Rough figures, taken from calculations and perturbed at random

approximate HSE06 predicts that Al on Si's site next to O on C's site in 4H-SiC (P63mc) has a (1+/0) level relative to the valence band maximum of 2.43 eV.